{"compound": "Si1−xGex (x = 0.28125)/Si1−xGex (x = 0.625) interface, (001) orientation, at the in-plane lattice constant of Si", "method": "ML-HSE06 with spin–orbit coupling", "remark": "this method failed a lab check", "electron barrier from the first layer into the second [eV]": 0.14}
{"compound": "InAs1−xPx (x = 0.8125)/InP interface, (001) orientation, at the in-plane lattice constant of GaSb", "method": "ML-HSE06 with spin–orbit coupling", "remark": "this method failed a lab check", "electron barrier from the first layer into the second [eV]": 0.09}
{"compound": "ZnxCd1−xTe (x = 0.9375)/MgSe interface, (001) orientation, at the in-plane lattice constant of ZnTe", "method": "ML-HSE06 with spin–orbit coupling", "remark": "this method failed a lab check", "electron barrier from the first layer into the second [eV]": -0.21}
{"compound": "InxGa1−xAs (x = 0.75)/Al0.4375Ga0.5625As0.4375Sb0.5625 interface, (001) orientation, at the in-plane lattice constant of InP", "method": "ML-HSE06 with spin–orbit coupling", "remark": "this method failed a lab check", "electron barrier from the first layer into the second [eV]": 1.06}
{"compound": "GaN/InxGa1−xN (x = 0.1875) interface, (10−10) orientation, at the in-plane lattice constant of Al0.9375Ga0.0625N", "method": "ML-HSE06 with spin–orbit coupling", "remark": "this method failed a lab check", "electron barrier from the first layer into the second [eV]": -0.56}
{"compound": "In0.125Al0.875As0.25Sb0.75/GaAs1−xPx (x = 0.5) interface, (110) orientation, at the in-plane lattice constant of GaAs", "method": "ML-HSE06 with spin–orbit coupling", "remark": "this method failed a lab check", "electron barrier from the first layer into the second [eV]": 0.42}
{"compound": "InxAl1−xAs (x = 0.25)/In0.625Ga0.375As0.5625Sb0.4375 interface, (001) orientation, at the in-plane lattice constant of In0.375Al0.625As", "method": "ML-HSE06 with spin–orbit coupling", "remark": "this method failed a lab check", "electron barrier from the first layer into the second [eV]": -0.62}
{"compound": "Si0.25Ge0.75/In0.375Al0.3125Ga0.3125P on GaP0.875Sb0.125(110)", "method": "ML-HSE06 with spin–orbit coupling", "remark": "this method failed a lab check", "electron barrier from the first layer into the second [eV]": 0.09}